These calculated values have been blurred a little, so none is exact.

With approximate r2SCAN meta-GGA, the segregation energy (from the interior of GaN) for Si in place of Al or Ga at the interface of Al0.25Ga0.75N on GaN(0001) (2.85×10¹⁴ per cm²) is about 0.03 eV.
For the binding energy (positive if they attract) (between neutral defects) for F_N-C_N in GaN, the approximate HSE06 hybrid DFT value is about 2.14 eV.
Estimated hole barrier for the NiAl/Ga2AsP (001) contact (remark: this method failed a lab check: a barrier's change between two contacts on one III–V crystal; this method failed a lab check: a barrier's change between two nitrides or other such compounds on Si or Ge) (approximate r2SCAN with HSE06 band edges): about 0.43 eV.
For Ge on Si's site next to P on Si's site in 4H-SiC (P63mc), we find the approximate r2SCAN meta-GGA binding energy (positive if they attract) (Ge_Si(0) + P_Si(+1) → Ge_Si–P_Si(+1)) to be -0.08 eV.
